Task: estimate the ML-r²SCAN+rVV10 result for the AlTi4N3(0001) [P6_3/mmc]/ZrRu(110) [Pm-3m] interface (remark: this method failed a lab check).
Answer: ideal work of separation (W_sep) 4.71 J m⁻²

Task: estimate the ML-r²SCAN+rVV10 result for the AgYTe2(001) [P-42_1m]/LiH(100) [Fm-3m] interface (remark: this method failed a lab check).
Answer: ideal work of separation (W_sep) 0.35 J m⁻²

Q: What does ML-r²SCAN+rVV10 give for the Ti2GaN(0001) [P6_3/mmc]/Ga2O3(01-12) [R-3c] interface, lattice match 2 (remark: this method failed a lab check)?
A: The ideal work of separation (W_sep) is 3.71 J m⁻².

Q: What does ML-r²SCAN+rVV10 give for the MoO3(100) [Pnma]/InGaZnO4(11-20) [R3m] interface (remark: this method failed a lab check)?
A: The ideal work of separation (W_sep) is 0.36 J m⁻².

Task: estimate the ML-r²SCAN+rVV10 result for Pm-3n Nb3Au(111) on P6222 NbGe2(0001) (remark: this method failed a lab check).
Answer: ideal work of separation (W_sep) 4.20 J m⁻²

Task: estimate the ML-r²SCAN+rVV10 result for P63/mmc Ta2AlC(0001) on P21/c Ba3As14(001) (remark: this method failed a lab check).
Answer: ideal work of separation (W_sep) 2.97 J m⁻²

Task: estimate the ML-r²SCAN+rVV10 result for the B6O(10-11) [R-3m]/Pr2O3(0001) [P-3m1] interface (remark: this method failed a lab check).
Answer: ideal work of separation (W_sep) 2.42 J m⁻²

Task: estimate the ML-r²SCAN+rVV10 result for the Sc2C(0001) [P-3m1]/Nb5Se4(110) [I4/m] interface (remark: this method failed a lab check).
Answer: ideal work of separation (W_sep) 2.12 J m⁻²

Q: What does ML-r²SCAN+rVV10 give for Im-3m Ir3Ge7(100) on P-3m1 SnS2(0001) (remark: this method failed a lab check)?
A: The ideal work of separation (W_sep) is 0.85 J m⁻².

Q: What does ML-r²SCAN+rVV10 give for the Li2O(111) [Fm-3m]/BiCuS2(001) [Pnma] interface (remark: this method failed a lab check)?
A: The ideal work of separation (W_sep) is 0.43 J m⁻².

Task: estimate the ML-r²SCAN+rVV10 result for R-3m Bi2Te2Se(0001) on P-3m1 Hf2N2S(0001) (remark: this method failed a lab check).
Answer: ideal work of separation (W_sep) 0.35 J m⁻²

Q: What does ML-r²SCAN+rVV10 give for the YNi2(111) [Fd-3m]/PdSi(011) [Pnma] interface (remark: this method failed a lab check)?
A: The ideal work of separation (W_sep) is 3.50 J m⁻².

Task: estimate the ML-r²SCAN+rVV10 result for the Co2MnGa(110) [Fm-3m]/GeO2(10-10) [P3_121] interface (remark: this method failed a lab check).
Answer: ideal work of separation (W_sep) 2.48 J m⁻²

Task: estimate the ML-r²SCAN+rVV10 result for the GaSb(110) [F-43m]/BaO2(110) [I4/mmm] interface, lattice match 4 (remark: this method failed a lab check).
Answer: ideal work of separation (W_sep) 0.41 J m⁻²

Q: What does ML-r²SCAN+rVV10 give for R-3m NaYS2(0001) on Fm-3m Mg2Sn(110), fit 2 (remark: this method failed a lab check)?
A: The ideal work of separation (W_sep) is 0.34 J m⁻².

Q: What does ML-r²SCAN+rVV10 give for R3m Ga3PO7(11-20) on Pnnm In4Te3(100) (remark: this method failed a lab check)?
A: The ideal work of separation (W_sep) is 1.30 J m⁻².